Machine-learning estimates, not calculations

monoclinic ZrO2, extra Mn atom between lattice sites directly beside interstitial Li / ML-HSE06 / binding energy of the pair in charge state +4 -0.27 eV
zinc-blende GaAs, first-neighbour pair formed by one Br atom in place of a host As atom and Cl at a site normally held by As / ML-estimated HSE06 / fixed-charge binding energy (q = +2) 0.48 eV
4H-SiC in P63mc, single Cl atom replacing C with the Cl-on-Si substitution as its nearest neighbour / surrogate HSE06 (remark: shallow levels aren't counted) / (+1/0) level measured from the valence band maximum 2.24 eV
β-Si3N4, B on Si's site next to C on N's site / ML-estimated HSE06 / binding energy associated with B_Si(-1) + C_N(+1) → B_Si–C_N(0) 1.58 eV
cubic Y2O3, vacancy left by a missing Y atom next to one P atom in place of a host O atom / ML-HSE06 / E_B (neutral) 6.68 eV
hexagonal BeO in P63mc, interstitial vanadium diffusion, wurtzite, q=+2 / surrogate HSE06 / migration barrier 1.92 eV
wurtzite GaN in P63mc, Mo occupying one Ga site immediately neighbouring the Mg_Ga substitutional defect / ML-predicted HSE06 / binding energy (positive if they attract) (Mg_Ga(-1) + Mo_Ga(0) → Mg_Ga–Mo_Ga(-1)) 0.09 eV
2H-WSe₂, complex of an Al-on-W substitution and interstitial vanadium / estimated DFT-HSE06 / association energy for Al_{W}²⁻ + vanadiumᵢ⁺ -> (Al_{W}-vanadiumᵢ)⁻ (positive means attraction) 2.35 eV
diamond cubic elemental silicon in Fd-3m, interstitial vanadium atom complexed with a substitutional nitrogen impurity / ML-predicted hybrid DFT (HSE06) (remark: shallow levels aren't counted) / (+1/0) CTL above the VBM 0.54 eV
tetragonal GeO2, Fe_Ge-In_Ge complex / estimated HSE06 / binding energy (positive if they attract) (Fe_Ge(0) + In_Ge(-1) → Fe_Ge–In_Ge(-1)) 0.24 eV
zinc-blende ZnS, Nb_Zn-Si_S complex / estimated HSE06 / binding energy (positive if they attract) (Nb_Zn(+1) + Si_S(0) → Nb_Zn–Si_S(+1)) 0.53 eV
ZnTe in F-43m, S(i) in charge state -2, zinc-blende / ML-r2SCAN / migration enthalpy 1.32 eV
alpha-quartz SiO2 in P3221, C_Si-K_Si pair / estimated HSE06 (remark: shallow levels aren't counted) / thermodynamic charge transition level (0/-1) from the valence band 2.03 eV
HfO2 in Pca21, In migration by the vacancy mechanism, polar orthorhombic, on Hf's site, paired with a vacancy of Hf, charge -5 / estimated HSE06 / migration barrier 2.42 eV
rutile TiO2, Ni_int(+3) / ML-estimated r2SCAN / migration enthalpy 0.96 eV
2H-MoS2 in P63/mmc, nearest-neighbor pair of a W_Mo substitution and substitutional Ca on the Mo sublattice / ML-HSE06 / energy released by the reaction Ca_Mo(0) + W_Mo(0) → Ca_Mo–W_Mo(0) 0.1 eV
zinc-blende GaP, one Cl atom in place of a host P atom as a nearest neighbour of the Co_i defect / ML-HSE06 (remark: shallow levels aren't counted) / energy of the +3/+2 transition below the conduction band bottom 1.44 eV
HfZrO4 in Pc, B on Zr's site next to S on O's site, an ordered alloy / ML-predicted HSE06 (remark: shallow levels aren't counted) / +1/-1 level relative to the VBM 2.52 eV
sapphire (Al2O3), first-neighbour pair formed by the Li-on-Al substitution and one N atom in place of a host O atom / surrogate HSE06 (remark: shallow levels aren't counted) / ε(0/-1) referenced to the valence band edge 2.38 eV
hafnon, HfSiO4, Fe_Si substitutional defect next to the Si_Hf substitutional defect / ML-estimated HSE06 / binding energy when E_F lies at the valence band's top -0.17 eV
rhombohedral LaAlO3 in R-3c, In on Al's site next to Si on O's site / surrogate HSE06 / defect-pair binding energy for In_Al(0) + Si_O(+6) → In_Al–Si_O(+6) 0.27 eV
In0.5Ga0.5As, with In and Ga in alternate (001) planes (the real alloy is mostly random), Li interstitial, q = +1 / ML-predicted HSE06 / migration barrier 0.46 eV
zincite (ZnO), Y_Zn-Zn_i pair / ML-predicted HSE06 / binding energy (positive if they attract) (Fermi level at the valence band's top) -0.9 eV
wurtzite AlN, complex of a single N interstitial and a single Fe interstitial at nearest-neighbour separation / ML-HSE06 (remark: shallow levels aren't counted) / transition level above valence band (+3/+2) 0.49 eV